crystal & space group & case & theory & remark & result \\
\hline
glassy germanium-antimony-selenium (27 at.% Ge, 17 at.% Sb and 56 at.% Se) & - & - & ML-r²SCAN+D3 & a learned potential made the glass & energy of formation -0.15 eV/atom \\
ZnAlAsSe & R3m, No. 160 & Si_As defect & ML-DD-RSH-CAM & further charges may be stable & acceptor ionization energy (-1/0) 0.63 eV \\
a-SiO₂/a-HfO₂ (oxide layer: 75% Na + 25% Dy) & - & - & ML-r²SCAN & a learned potential made the glass; this method failed a lab check; the HfO2 is largely crystalline & Vth shift -1.351 V \\
Mg₂Si₂Sb₃P (101) surface & C2, No. 5 & - & ML-r²SCAN & - & IP 5.06 eV \\
Al₅C₃N(0001) [P6₃/mmc] covered by Ba₃As₂O₈(0001) [R-3m] & - & - & ML-r²SCAN+rVV10 with HSE06 band edges & - & valence band offset of Ba₃As₂O₈ with respect to Al₅C₃N -3.24 eV \\
zirconium tantalum manganese carbide ZrTa₇Mn₂C₆ & Cmmm, No. 65 & (101) slab & ML-RPBE & - & DFT-RPBE adsorption energy E_ads of H -0.76 eV \\
Y₆AsTe₃S₂ & C2/m, No. 12 & - & ML-r²SCAN+rVV10 & - & formation energy from the elements -1.89 eV/atom \\
ordered In₀.₀₆₂₅Al₁.₉₃₇₅O₃ & R3, No. 146 & - & ML-r²SCAN & - & elastic shear modulus 155 GPa \\
ordered Zn₀.₅Cd₀.₅S & I2₁2₁2₁, No. 24 & - & ML-r²SCAN+rVV10 & - & lattice contribution to the thermal conductivity at 300 K (directional average, single isotope per element, r2SCAN + BTE) 9.7 W/(m K) \\
Ti₂InN(0001) [P6₃/mmc]/BN(110) [F-43m] contact & - & - & ML-r²SCAN+rVV10 with HSE06 band edges & this method failed a lab check & φBn 3.07 eV \\
glassy Al₂₃.₅Ge₁₃.₈O₆₂.₈ & - & - & ML-r²SCAN+rVV10 & a learned potential made the glass & formation energy E_f -2.60 eV/atom \\
SnSbSe₃ (11-20) surface & R3m, No. 160 & - & ML-r²SCAN+rVV10 & - & E_vac − EF 4.81 eV \\
TaV on top of a-ZrO₂ & - & - & ML-r²SCAN & a learned potential made the glass & work of separation with slabs frozen at the interface geometry 3.86 J/m2 \\
Na₄Ag₂SbN & Amm2, No. 38 & - & ML-r²SCAN & - & effective hole mass 0.63 m0 \\
LaYSiGeSb₂ & Cmcm, No. 63 & - & ML-r²SCAN & - & room-temperature resistivity 39.8 uOhm cm \\
BaAl on amorphous ZrO2 & - & - & ML-r²SCAN & a learned potential made the glass; this method failed a lab check & metal gate effective work function 3.55 eV \\